| Compound | Space group | Case | Theory | Remark | Result |
|---|---|---|---|---|---|
| Al1 As1 O4 Sn1 | #62 | As vacancy (V(As)), in the growth that favours it most | ML-r2SCAN with HSE06 band edges | further charges may be stable | formation energy (E_F = E_g/2) 1.8 eV |
| ScP | F-43m | interstitial P, in the growth that favours it most | ML-r2SCAN with HSE06 band edges | further charges may be stable | formation energy (E_F = E_g/2) 2.0 eV |
| BaSb2O6 | P-31m | N on O's site, in the growth that favours it most | ML-r2SCAN with HSE06 band edges | further charges may be stable | formation energy (E_F = E_g/2) 3.5 eV |
| Cd2 Ge1 P4 Si1 | #82 | Ga replacing Si (Ga(Si)), in the growth that favours it most | ML-r2SCAN with HSE06 band edges | further charges may be stable | formation energy (E_F = E_g/2) 0.1 eV |
| B1 Br1 Ge2 O3 | #150 | Te replacing Br (Te(Br)), in the growth that favours it most | ML-r2SCAN with HSE06 band edges | further charges may be stable | formation energy (E_F = E_g/2) 0.9 eV |
| cesium oxalate | #14 | N replacing O (N(O)), in the growth that favours it most | ML-r2SCAN with HSE06 band edges | further charges may be stable | formation energy (E_F = E_g/2) 2.8 eV |
| Ca3WO6 | P21/c | interstitial H, in the growth that favours it most | ML-r2SCAN with HSE06 band edges | further charges may be stable | formation energy (E_F = E_g/2) 0.1 eV |
| magnesium silicon arsenide | #122 | Li replacing Mg (Li(Mg)), in the growth that favours it most | ML-r2SCAN with HSE06 band edges | further charges may be stable | formation energy (E_F = E_g/2) 0.4 eV |
| Ge1 O8 Y4 | #62 | P interstitial defect (P(i)), in the growth that favours it most | ML-r2SCAN with HSE06 band edges | further charges may be stable | formation energy (E_F = E_g/2) 4.9 eV |
| BaMo2O7 | Cc | Y on Mo's site, in the growth that favours it most | ML-r2SCAN with HSE06 band edges | further charges may be stable | formation energy (E_F = E_g/2) 4.3 eV |
| O16 Pb1 Ra4 Sr5 W2 | #225 | H interstitial defect (H(i)) | an ML model of the study of a defect (r2SCAN, against HSE06's band edges) | further charges may be stable | defect formation energy E_f (E_F at midgap, most favorable chemical potentials) 0.4 eV |
| Ba1 Gd2 O4 | #63 | H interstitial defect (H(i)) | an ML model of the study of a defect (r2SCAN, against HSE06's band edges) | further charges may be stable | defect formation energy E_f (E_F at midgap, most favorable chemical potentials) 0.1 eV |
| As4 S8 Si1 | #216 | interstitial S (S(i)), in the growth that favours it most | ML-r2SCAN+rVV10 with HSE06 band edges | further charges may be stable | formation energy (E_F = E_g/2) 1.2 eV |
| Ca2 Cd1 O8 V2 | #14 | Mo replacing vanadium (Mo(V)), in the growth that favours it most | ML-r2SCAN with HSE06 band edges | further charges may be stable | formation energy (E_F = E_g/2) -0.7 eV |
| B2 O5 Si1 | #58 | interstitial O (O(i)), in the growth that favours it most | ML-r2SCAN with HSE06 band edges | further charges may be stable | formation energy (E_F = E_g/2) 1.8 eV |
| Rb1 Sc3 Te5 | #12 | B interstitial defect (B(i)) | an ML model of the study of a defect (r2SCAN, against HSE06's band edges) | further charges may be stable | defect formation energy E_f (E_F at midgap, most favorable chemical potentials) 2.9 eV |
| Mg3 Se8 V2 | #13 | vanadium-on-Mg antisite defect, in the growth that favours it most | ML-r2SCAN with HSE06 band edges | further charges may be stable | formation energy (E_F = E_g/2) 0.2 eV |
| Ca1 O6 Tl2 Zr1 | #146 | Zr vacancy (V(Zr)), in the growth that favours it most | ML-r2SCAN with HSE06 band edges | further charges may be stable | formation energy (E_F = E_g/2) 5.2 eV |
| Be1 Mg1 N4 Sn2 | #82 | C replacing N (C(N)) | an ML model of the study of a defect (r2SCAN+rVV10, against HSE06's band edges) | further charges may be stable | defect formation energy E_f (E_F at midgap, most favorable chemical potentials) 3.4 eV |
| Bi1 Ga2 P1 | #122 | As interstitial defect (As(i)) | an ML model of the study of a defect (r2SCAN+rVV10, against HSE06's band edges) | further charges may be stable | defect formation energy E_f (E_F at midgap, most favorable chemical potentials) 3.2 eV |
| Cd1 Ge1 O6 Te1 | #35 | O vacancy (V(O)) | an ML model of the study of a defect (r2SCAN, against HSE06's band edges) | further charges may be stable | defect formation energy E_f (E_F at midgap, most favorable chemical potentials) 0.6 eV |
| Fr4Ca4Zn3As6 | R-3m | As on Zn's site, in the growth that favours it most | ML-r2SCAN+rVV10 with HSE06 band edges | further charges may be stable | formation energy (E_F = E_g/2) 1.1 eV |
| arsenopyrite-type iridium pernitride | - | Cu interstitial defect (Cu(i)) | an ML model of the study of a defect (r2SCAN, against HSE06's band edges) | further charges may be stable | defect formation energy E_f (E_F at midgap, most favorable chemical potentials) 6.7 eV |
| MgF2 | P42/mnm | Cu on Mg's site, in the growth that favours it most | ML-r2SCAN with HSE06 band edges | further charges may be stable | formation energy (E_F = E_g/2) 0.5 eV |
| Ag4 Lu2 Mg2 S10 Te1 Zr2 | #82 | Zr vacancy (V(Zr)), in the growth that favours it most | ML-r2SCAN with HSE06 band edges | further charges may be stable | formation energy (E_F = E_g/2) 2.1 eV |
| B1 Cs3 P2 | #15 | B vacancy (V(B)), in the growth that favours it most | ML-r2SCAN with HSE06 band edges | further charges may be stable | formation energy (E_F = E_g/2) 0.7 eV |
| Ag4 Cu6 Mg5 Se15 Sn5 Te5 | #2 | Te vacancy (V(Te)), in the growth that favours it most | ML-r2SCAN with HSE06 band edges | further charges may be stable | formation energy (E_F = E_g/2) 1.2 eV |
| magnesium orthovanadate | #166 | H interstitial defect (H(i)), in the growth that favours it most | ML-r2SCAN with HSE06 band edges | further charges may be stable | formation energy (E_F = E_g/2) 0.3 eV |
| Li2PdO2 | Immm | N on O's site, in the growth that favours it most | ML-r2SCAN with HSE06 band edges | further charges may be stable | formation energy (E_F = E_g/2) 2.9 eV |
| sodium silicide | #15 | B replacing Si (B(Si)), in the growth that favours it most | ML-r2SCAN with HSE06 band edges | further charges may be stable | formation energy (E_F = E_g/2) 1.9 eV |
| cadmium germanium arsenide | #122 | H interstitial defect (H(i)) | an ML model of the study of a defect (r2SCAN, against HSE06's band edges) | further charges may be stable | defect formation energy E_f (E_F at midgap, most favorable chemical potentials) 1.3 eV |
| AlF3 | P4/nmm | interstitial Ag, in the growth that favours it most | ML-r2SCAN with HSE06 band edges | further charges may be stable | formation energy (E_F = E_g/2) 2.3 eV |